Calculated results with some random noise added

At the approximate HSE06 level, a complex of Be on the Si site and substitutional Ti on the Si sublattice in 4H-SiC shows an energy lowering upon pairing, Be_Si(0) + Ti_Si(0) → Be_Si–Ti_Si(0) of 0.34 eV.
At the approximate HSE06 level, the Si_Hf-Ta_Hf complex in Hf0.5Zr0.5O2 in hafnia's polar orthorhombic form, with Hf and Zr in alternate (001) planes shows an association energy for Si_Hf(-1) + Ta_Hf(0) → Si_Hf–Ta_Hf(-1) of 0.09 eV.
According to approximate HSE06, the La vacancy beside Zr on the La site in hexagonal La2O3 (remark: the host may rearrange around Zr_La–v_La(-4); Zr_La–v_La(-4) may not be converged) has an energy released by the reaction Zr_La(-1) + v_La(-3) → Zr_La–v_La(-4) of 0.08 eV.
According to approximate HSE06, a complex of a Hf atom occupying a Ga site and Hf at a Ga site in β-Ga2O3 has a binding energy for E_F pinned at mid-gap of -0.26 eV.
According to approximate HSE06, Te substituting for Si immediately neighbouring an extra O atom between lattice sites in diamond cubic Si has a transition level above valence band (+2/+1) of 0.99 eV.
According to approximate r2SCAN, interstitial Fe atoms carrying total charge +1 in wurtzite GaN (unpaired electrons: 3) has a migration barrier (within the (0 0 1) plane) of 0.95 eV.
According to approximate r2SCAN, S_int [0] in litharge-type SnO has an energy barrier for diffusion (excluding formation) (within the (0 0 1) plane) of 1.32 eV.
At the approximate HSE06 level, C on S's site next to Nb on W's site in bulk 2H-WS2 shows a binding energy for C_S(-1) + Nb_W(-1) → C_S–Nb_W(-2) of -0.76 eV.